According to ML-r²SCAN, Y2TiAl [No. 123] has a plasma frequency of 2.3 eV.
At the ML-r²SCAN level, V8PtSn2 [C2/m] shows a plasma frequency of 1.6 eV.
According to ML-r²SCAN, Hf5Rh6Si [No. 71] has a plasma frequency of 3.2 eV.
At the ML-r²SCAN level, Sr16Al21Ga4Pt3 [Pmm2] shows a plasma frequency of 2.1 eV.
According to ML-r²SCAN, CoMnGe4 [No. 15] has a plasma frequency of 2.4 eV.
According to ML-r²SCAN, CaGa [No. 63] has a plasma frequency of 4.0 eV.
According to ML-r²SCAN, Mg3PtZn4 [I4/mmm] has a Drude plasma frequency calculated with r2SCAN of 6.7 eV.
At the ML-r²SCAN level, Fe3Cu5 [No. 65] shows a plasma frequency of 6.3 eV.
According to ML-r²SCAN, Hf2NbGe6 [No. 191] has a plasma frequency of 4.3 eV.
At the ML-r²SCAN level, Ba6PdAg5 [No. 65] shows a plasma frequency of 4.0 eV.
At the ML-r²SCAN level, Ba5Al4Ga [No. 123] shows a plasma frequency of 3.8 eV.
According to ML-r²SCAN, Li7Mg7Al7Zn2NiPd15 [No. 35] has a plasma frequency of 5.6 eV.
According to ML-r²SCAN, ThSi (thorium monosilicide) [No. 62] has a plasma frequency of 2.9 eV.
At the ML-r²SCAN level, YZr3Al2Co3Ag7 [No. 160] shows a plasma frequency of 2.5 eV.
At the ML-r²SCAN level, Sr2CuAg3Al4 [P-4m2] shows a plasma frequency of 5.3 eV.
According to ML-r²SCAN, Ba4Sc5Al3Sb5 [No. 140] has a plasma frequency of 1.4 eV.
At the ML-r²SCAN level, ZnRh2In2 [Imma] shows a plasma frequency of 4.9 eV.
According to ML-r²SCAN, LaY2ZnHg2Sb4 [No. 220] has a plasma frequency of 2.8 eV.
At the ML-r²SCAN level, Sc4GeCSb [No. 63] shows a plasma frequency of 2.3 eV.
According to ML-r²SCAN, ScZrHf2P2 [No. 107] has a plasma frequency of 3.5 eV.
At the ML-r²SCAN level, Ni3Cu7Ge2 [No. 164] shows a plasma frequency of 5.7 eV.
According to ML-r²SCAN, Ba3Ca3YFe4 [No. 21] has a plasma frequency of 1.5 eV.
At the ML-r²SCAN level, LaAg [No. 221] shows a plasma frequency of 4.9 eV.
At the ML-r²SCAN level, SrCoTe6 [No. 1] shows a plasma frequency of 1.9 eV.